## P6_3/mcm Sc5Ge3(10-11) deposited on Im-3 IrP3(110)
ML-r2SCAN+rVV10 results
remark: this method failed a lab check
W_sep: 3.16 J m⁻²

## R-3m Sb2Te3(0001) deposited on Pa-3 RuSe2(100)
ML-r2SCAN+rVV10 results
remark: this method failed a lab check
W_sep: 0.57 J m⁻²

## C2/m Nb6C5(021) deposited on P4/nmm NdOCl(001)
ML-r2SCAN+rVV10 results
remark: this method failed a lab check
W_sep: 0.70 J m⁻²

## P6_3/mmc ScTe(10-10) deposited on Imma BaAg2(011)
ML-r2SCAN+rVV10 results
remark: this method failed a lab check
W_sep: 0.71 J m⁻²

## P-6m2 MoP(10-11) on I41/amd ThCl4(101)
ML-r2SCAN+rVV10 results
remark: this method failed a lab check
W_sep: 0.72 J m⁻²

## Pm-3m LaSn3(100) on P-4m2 AlGaAs2(100) [zincblende (110)]
ML-r2SCAN+rVV10 results
remark: this method failed a lab check
W_sep: 1.07 J m⁻²

## I4mm BaSrTi2O6(100) [perovskite (110)] on Fm-3m LiBr(100)
ML-r2SCAN+rVV10 results
remark: this method failed a lab check
W_sep: 0.81 J m⁻²

## P4/nmm PaAs2(001) deposited on Fm-3m Pt(111)
ML-r2SCAN+rVV10 results
remark: this method failed a lab check
W_sep: 3.25 J m⁻²

## I41md NbAs(001) on Pnma Ca2GeO4(101)
ML-r2SCAN+rVV10 results
remark: this method failed a lab check
W_sep: 1.53 J m⁻²

## I-42d CdSnAs2(100) deposited on Pm-3m SrTiO3(110), lattice match 3
ML-r2SCAN+rVV10 results
remark: this method failed a lab check
W_sep: 0.57 J m⁻²

## C2/m Ga2O3(100) deposited on I4/mmm Ca2ZnN2(001)
ML-r2SCAN+rVV10 results
remark: this method failed a lab check
W_sep: 1.09 J m⁻²

## Pm-3m VIr3(110) deposited on P4/nmm LaOF(001)
ML-r2SCAN+rVV10 results
remark: this method failed a lab check
W_sep: 1.65 J m⁻²

## Pm-3n Nb3Pt(110) deposited on Im-3m Li(110)
ML-r2SCAN+rVV10 results
remark: this method failed a lab check
W_sep: 2.42 J m⁻²

## I4_1/amd YSi2(001) deposited on R-3m Sb2Te3(0001)
ML-r2SCAN+rVV10 results
remark: this method failed a lab check
W_sep: 0.45 J m⁻²

## I4/m Ta4N5(100) deposited on Cmcm InI(010)
ML-r2SCAN+rVV10 results
remark: this method failed a lab check
W_sep: 1.01 J m⁻²

## P6/mmm YbSi2(11-21) deposited on P3_221 SiO2(01-11)
ML-r2SCAN+rVV10 results
remark: this method failed a lab check
W_sep: 1.51 J m⁻²

## P6_3/mmc YCuO2(11-22) deposited on F-43m SiC(111)A, lattice match 3
ML-r2SCAN+rVV10 results
remark: this method failed a lab check
W_sep: 3.71 J m⁻²

## Im-3m Na(110) deposited on Fm-3m TiC(100), lattice match 2
ML-r2SCAN+rVV10 results
remark: this method failed a lab check
W_sep: 1.00 J m⁻²

## Pm-3m MgPd(110) deposited on Pm-3m SrMnO3(110)
ML-r2SCAN+rVV10 results
remark: this method failed a lab check
W_sep: 2.45 J m⁻²

## R-3m Ba3As2O8(0001) deposited on I4/mmm Ba2ZrS4(001)
ML-r2SCAN+rVV10 results
remark: this method failed a lab check
W_sep: 0.50 J m⁻²

## P6_3mc CdS(0001)A deposited on I4/mmm Bi2O2Se(103)
ML-r2SCAN+rVV10 results
remark: this method failed a lab check
W_sep: 0.73 J m⁻²

## C2/m CuAl(001) deposited on P2/c InTaO4(110)
ML-r2SCAN+rVV10 results
remark: this method failed a lab check
W_sep: 1.80 J m⁻²

## Pbcn W2C(010) deposited on Fm-3m Rh(111)
ML-r2SCAN+rVV10 results
remark: this method failed a lab check
W_sep: 5.31 J m⁻²

## Cmcm Sr2Ta2O7(010) deposited on Pm-3m CsPbF3(100), lattice match 2
ML-r2SCAN+rVV10 results
remark: this method failed a lab check
W_sep: 0.61 J m⁻²